Learned estimates of DFT results for materials that may not exist (not calculations)

an InP/In$_{0.9375}$Ga$_{0.0625}$P$_{0.9375}$Sb$_{0.0625}$ heterostructure, pseudomorphic on GaSb(001) was studied in ML-HSE06+SOC, where its predicted band gap of In$_{0.9375}$Ga$_{0.0625}$P$_{0.9375}$Sb$_{0.0625}$ equals 0.72 eV.
Within ML-HSE06+SOC, an In$_{0.125}$Al$_{0.1875}$Ga$_{0.6875}$N/Al$_{0.875}$Ga$_{0.125}$N heterostructure, pseudomorphic on GaN(10$\bar{1}$0) is found to have a predicted band gap of Al$_{0.875}$Ga$_{0.125}$N of 4.43 eV.
an In$_{0.8125}$Al$_{0.1875}$P/Ga$_{0.875}$Al$_{0.125}$As$_{0.75}$P$_{0.25}$ heterostructure, pseudomorphic on GaSb(001) was studied in ML-HSE06+SOC, where its predicted band gap of Ga$_{0.875}$Al$_{0.125}$As$_{0.75}$P$_{0.25}$ equals 0.391 eV.
a CdSe/GaAs$_{0.1875}$Sb$_{0.8125}$ heterostructure, pseudomorphic on GaSb(001) was studied in ML-HSE06+SOC, where its predicted band gap of GaAs$_{0.1875}$Sb$_{0.8125}$ equals 0.404 eV.